tetragonal rubidium tetrafluoroaluminate (100)/orthorhombic CsS(101) interface | ML-r2SCAN+rVV10 with HSE06 band edges | valence band step from CsS to RbAlF₄: -5.36 eV
trigonal BaMg₂Sb₂(0001)/monoclinic gallium oxide (100) interface | ML-r2SCAN+rVV10 with HSE06 band edges | valence band step from Ga₂O₃ to BaMg₂Sb₂: 3.90 eV